# Neural-network predictions for real and hypothetical materials (not calculations)

[ML-r²SCAN+rVV10] amorphous Te51Ge36S13 (remark: a learned potential made the glass): elastic modulus = 23.0 GPa
[ML-r²SCAN+rVV10] amorphous C0.79Si0.14H0.07 (2.117 g/cc) (remark: a learned potential made the glass): elastic modulus = 185 GPa
[ML-r²SCAN+rVV10] amorphous S54Se41Ge5 (remark: a learned potential made the glass): elastic modulus = 10.6 GPa
[ML-r²SCAN+rVV10] amorphous SiO2-ZrO2-Al2O3 (33 mol% ZrO2 and 6.4 mol% Al2O3, balance SiO2) (remark: a learned potential made the glass): elastic modulus = 80 GPa
[ML-r2SCAN meta-GGA] Fe75B18Al7 glass (remark: a learned potential made the glass; the modulus is about 15% above a fully relaxed glass's): elastic modulus = 166 GPa
[ML-r²SCAN+rVV10] amorphous Te54As31Al15 (remark: a learned potential made the glass): elastic modulus = 22.8 GPa
[ML-r²SCAN+rVV10] amorphous Se46Ag30As19Ga5 (remark: a learned potential made the glass): elastic modulus = 31.4 GPa
[ML-r²SCAN+rVV10] amorphous ZrO2/B2O3-doped SiO2 (15.1 mol% ZrO2 and 7.5 mol% B2O3) (remark: a learned potential made the glass): elastic modulus = 59 GPa